Neural-network predictions for possibly hypothetical materials (not simulated directly)

Task: estimate the ML-r2SCAN+rVV10 with HSE06 band edges result for F_{i} in ZrSnF6 (P2/c) (in the growth regime where the defect forms most readily) (remark: further charges may be stable).
Answer: E_form (EF at midgap) 0.7 eV

Task: estimate the ML model of the study of a defect (r2SCAN, against HSE06's band edges) result for interstitial H in Zn2TiO4 (C2/m) (remark: further charges may be stable).
Answer: mid-gap defect formation energy in the most favourable chemical-potential limit 0.0 eV

Q: What does ML-r2SCAN with HSE06 band edges give for Va_{O} in TiIn24SnO40 (P4/mmm) (in the growth regime where the defect forms most readily) (remark: further charges may be stable)?
A: The E_form (EF at midgap) is -1.5 eV.

Task: estimate the ML-r2SCAN+rVV10 with HSE06 band edges result for H_{i} in ordered Mg0.25Cd0.75Te (Amm2) (in the growth regime where the defect forms most readily) (remark: further charges may be stable).
Answer: E_form (EF at midgap) 2.0 eV

Task: estimate the ML-r2SCAN+rVV10 with HSE06 band edges result for Va_{Te} in InAsTe (Pnma) (in the growth regime where the defect forms most readily) (remark: further charges may be stable).
Answer: E_form (EF at midgap) 1.3 eV

Task: estimate the ML-r2SCAN+rVV10 with HSE06 band edges result for As_{S} in SrTa2S6 (C2/m) (in the growth regime where the defect forms most readily) (remark: further charges may be stable).
Answer: E_form (EF at midgap) 1.6 eV

Q: What does ML-r2SCAN with HSE06 band edges give for V on Tc's site in KTcO4 (I41/a) (in the growth that favours it most) (remark: further charges may be stable)?
A: The E_form (EF at midgap) is 3.0 eV.

Task: estimate the ML model of the study of a defect (r2SCAN, against HSE06's band edges) result for N on Se's site in Zn8Se7S (F-43m) (remark: further charges may be stable).
Answer: mid-gap defect formation energy in the most favourable chemical-potential limit 1.6 eV

Task: estimate the ML-r2SCAN with HSE06 band edges result for H_{O} in Ba8Sr6Al8Pb2O27 (Cm) (in the growth regime where the defect forms most readily) (remark: further charges may be stable).
Answer: E_form (EF at midgap) 1.6 eV

Q: What does ML-r2SCAN with HSE06 band edges give for Nb_{Ti} in Ag4CdTi2S7 (Cc) (in the growth regime where the defect forms most readily) (remark: further charges may be stable)?
A: The E_form (EF at midgap) is 0.8 eV.

Q: What does ML-r2SCAN with HSE06 band edges give for Mg_{In} in Mg3In2Si3O12 (Ia-3d) (in the growth regime where the defect forms most readily) (remark: further charges may be stable)?
A: The E_form (EF at midgap) is 0.1 eV.

Q: What does ML-r2SCAN with HSE06 band edges give for N_{O} in YBO2Se (Cmc21) (in the growth regime where the defect forms most readily) (remark: further charges may be stable)?
A: The E_form (EF at midgap) is 0.7 eV.

Task: estimate the ML-r2SCAN+rVV10 with HSE06 band edges result for In_{Al} in ordered AgIn0.5Al0.5Se2 (I-4) (in the growth regime where the defect forms most readily) (remark: further charges may be stable).
Answer: E_form (EF at midgap) 0.0 eV

Q: What does ML-r2SCAN+rVV10 with HSE06 band edges give for N_{S} in Sc4Ga2S9 (P-3c1) (in the growth regime where the defect forms most readily) (remark: further charges may be stable)?
A: The E_form (EF at midgap) is 2.0 eV.

Q: What does ML-r2SCAN+rVV10 with HSE06 band edges give for Se_{P} in AsP5 (Cm) (in the growth regime where the defect forms most readily) (remark: further charges may be stable)?
A: The E_form (EF at midgap) is 1.0 eV.

Q: What does ML-r2SCAN with HSE06 band edges give for Li_{i} in LaC2BrO6 (C2/c) (in the growth regime where the defect forms most readily) (remark: further charges may be stable)?
A: The E_form (EF at midgap) is 1.1 eV.

Q: What does ML-r2SCAN+rVV10 with HSE06 band edges give for B_{i} in Ag2CdSnSe3S (Cm) (in the growth regime where the defect forms most readily) (remark: further charges may be stable)?
A: The E_form (EF at midgap) is 2.7 eV.

Q: What does ML-r2SCAN+rVV10 with HSE06 band edges give for S_{Se} in HfSe3 (P21/m) (in the growth regime where the defect forms most readily) (remark: further charges may be stable)?
A: The E_form (EF at midgap) is 0.1 eV.

Task: estimate the ML-r2SCAN with HSE06 band edges result for Zr on Sn's site in Sn7Zr(PO3)6 (R-3) (in the growth that favours it most) (remark: further charges may be stable).
Answer: E_form (EF at midgap) 3.1 eV

Task: estimate the ML-r2SCAN with HSE06 band edges result for O_{i} in BaTe4O9 (C2/c) (in the growth regime where the defect forms most readily) (remark: further charges may be stable).
Answer: E_form (EF at midgap) 1.1 eV

Q: What does ML-r2SCAN with HSE06 band edges give for F_{Te} in In2Ga4Ag4SnTe2Se10 (Cm) (in the growth regime where the defect forms most readily) (remark: further charges may be stable)?
A: The E_form (EF at midgap) is 1.1 eV.

Q: What does ML-r2SCAN with HSE06 band edges give for O_{Se} in RuPSe (P21/c) (in the growth regime where the defect forms most readily) (remark: further charges may be stable)?
A: The E_form (EF at midgap) is 2.2 eV.

Task: estimate the ML model of the study of a defect (r2SCAN+rVV10, against HSE06's band edges) result for H_{i} in Er3InS6 (Cmc21) (remark: further charges may be stable).
Answer: mid-gap defect formation energy in the most favourable chemical-potential limit 1.4 eV

Q: What does an ML model of the study of a defect (r2SCAN, against HSE06's band edges, with one trapped carrier's self-interaction removed) give for F_{O} in TeSO4 (Cc) (remark: further charges may be stable)?
A: The mid-gap defect formation energy in the most favourable chemical-potential limit is 0.7 eV.

Q: What does ML-r2SCAN+rVV10 with HSE06 band edges give for O on Al's site in AlNb3O9 (P-6c2) (in the growth that favours it most) (remark: further charges may be stable)?
A: The E_form (EF at midgap) is 4.3 eV.

Task: estimate the ML-r2SCAN with HSE06 band edges result for H on N's site in C18H14N4S3 (C2/c) (in the growth that favours it most) (remark: further charges may be stable).
Answer: E_form (EF at midgap) 0.5 eV

Q: What does ML-r2SCAN with HSE06 band edges give for interstitial Hf in HfO2 (P21/c) (in the growth that favours it most) (remark: further charges may be stable)?
A: The E_form (EF at midgap) is 1.0 eV.

Q: What does ML-r2SCAN with HSE06 band edges give for Cl_{O} in Ca2TiO4 (Pnma) (in the growth regime where the defect forms most readily) (remark: further charges may be stable)?
A: The E_form (EF at midgap) is 0.4 eV.

Q: What does an ML model of the study of a defect (r2SCAN, against HSE06's band edges, with one trapped carrier's self-interaction removed) give for H_{i} in keutschite (AgCu2AsS4) (remark: further charges may be stable)?
A: The mid-gap defect formation energy in the most favourable chemical-potential limit is 1.5 eV.

Q: What does ML-r2SCAN with HSE06 band edges give for H vacancy in C6H4O2NCl (P-1) (in the growth that favours it most) (remark: further charges may be stable)?
A: The E_form (EF at midgap) is 1.4 eV.

Task: estimate the ML model of the study of a defect (r2SCAN, against HSE06's band edges, with one trapped carrier's self-interaction removed) result for Na_{i} in AuOF (Pnma) (remark: further charges may be stable).
Answer: mid-gap defect formation energy in the most favourable chemical-potential limit 1.2 eV

Q: What does ML-r2SCAN with HSE06 band edges give for N_{O} in ZrO2 (P21/c) (in the growth regime where the defect forms most readily) (remark: further charges may be stable)?
A: The E_form (EF at midgap) is 1.6 eV.